# Machine-learning estimates for known or invented materials (not first-principles results)

Compound & Space group & Method & Volume per atom [A^3/atom] \\
\hline
Rb$_2$AuBr$_5$ & P4/mmm & ML-r2SCAN+rVV10 & 35 \\
KBa5Sr2GeO6 & Cm & ML-r2SCAN+rVV10 & 24 \\
ordered Y$_2$Mg$_{0.5}$Zn$_{0.5}$ & P4/mmm & ML-r²SCAN & 28 \\
Sr$_2$PtAuN & P4/mmm & ML-r²SCAN & 22 \\
Ba3Co2Cu3Si5Pd2 & R3 & ML-r²SCAN & 19 \\
Ba$_{10}$Zr$_2$Al$_3$Zn$_8$W$_2$ & Pm & ML-r²SCAN & 31 \\
SrSc$_4$Si$_5$O$_{17}$ & P2$_1$/m & ML-r²SCAN & 12 \\
RbCsTiO3 & Cmcm & ML-r²SCAN & 20 \\